# Machine-learning estimates for materials that may not exist (not first-principles results)

We ran ML-HSE06 + SOC on an In0.375Ga0.625As0.8125Sb0.1875/In0.5625Al0.1875Ga0.25As heterostructure, pseudomorphic on GaAs(110) and found that its predicted band gap of In0.5625Al0.1875Ga0.25As is 0.98 eV.
We ran ML-HSE06 + SOC on a Hg0.375Cd0.625S/Hg0.125Mg0.875S0.375Se0.625 heterostructure, pseudomorphic on InP(001) and found that its predicted band gap of Hg0.125Mg0.875S0.375Se0.625 is 2.87 eV.
We ran ML-HSE06 + SOC on Al0.875Ga0.125P/Al0.5625Ga0.4375P on GaP(001) and found that its predicted band gap of Al0.5625Ga0.4375P is 2.20 eV.
We ran ML-HSE06 + SOC on In0.0625Al0.0625Ga0.875P/Al0.5625Ga0.4375As on GaP0.75Sb0.25(001) and found that its predicted band gap of Al0.5625Ga0.4375As is 1.89 eV.
We ran ML-HSE06 + SOC on a Ge/InAs0.25P0.75 heterostructure, pseudomorphic on Si0.75Ge0.25(001) and found that its predicted band gap of InAs0.25P0.75 is 0.92 eV.
When a Hg0.6875Cd0.3125S0.8125Se0.1875/Al0.25Ga0.75Sb heterostructure, pseudomorphic on GaSb(001) is calculated with ML-HSE06 + SOC, the predicted band gap of Al0.25Ga0.75Sb is 0.89 eV.
When an InAs/In0.0625Al0.6875Ga0.25Sb heterostructure, pseudomorphic on InAs(001) is calculated with ML-HSE06 + SOC, the predicted band gap of In0.0625Al0.6875Ga0.25Sb is 1.27 eV.
We ran ML-HSE06 + SOC on an In0.4375Ga0.5625As0.9375Sb0.0625/Al0.125Ga0.875Sb heterostructure, pseudomorphic on InP(110) and found that its predicted band gap of Al0.125Ga0.875Sb is 0.64 eV.
When a GaSb/In0.25Al0.6875Ga0.0625As0.5625Sb0.4375 heterostructure, pseudomorphic on InP(001) is calculated with ML-HSE06 + SOC, the predicted band gap of In0.25Al0.6875Ga0.0625As0.5625Sb0.4375 is 1.47 eV.
When a Si0.15625Ge0.84375/Ge heterostructure, pseudomorphic on Si0.5Ge0.5(001) is calculated with ML-HSE06 + SOC, the predicted band gap of Ge is 0.66 eV.
We ran ML-HSE06 + SOC on an Al0.875Ga0.125N/ZnO heterostructure, pseudomorphic on ZnO(0001) and found that its predicted band gap of ZnO is 2.54 eV.
When Hg0.5625Zn0.4375S/In0.4375Ga0.5625As0.4375P0.5625 on GaAs(110) is calculated with ML-HSE06 + SOC, the predicted band gap of In0.4375Ga0.5625As0.4375P0.5625 is 1.46 eV.
When an In0.9375Ga0.0625As0.75Sb0.25/Al0.5Ga0.5Sb heterostructure, pseudomorphic on GaSb(001) is calculated with ML-HSE06 + SOC, the predicted band gap of Al0.5Ga0.5Sb is 1.18 eV.
We ran ML-HSE06 + SOC on In0.5Ga0.5As0.9375Sb0.0625/AlAs0.8125Sb0.1875 on In0.75Al0.25As(001) and found that its predicted band gap of AlAs0.8125Sb0.1875 is 1.37 eV.
We ran ML-HSE06 + SOC on Zn0.8125Cd0.1875Se0.3125Te0.6875/AlAs0.0625Sb0.9375 on In0.875Al0.125P(001) and found that its predicted band gap of AlAs0.0625Sb0.9375 is 1.06 eV.
When an InP/In0.6875Al0.125Ga0.1875As heterostructure, pseudomorphic on AlP(001) is calculated with ML-HSE06 + SOC, the predicted band gap of In0.6875Al0.125Ga0.1875As is 0.69 eV.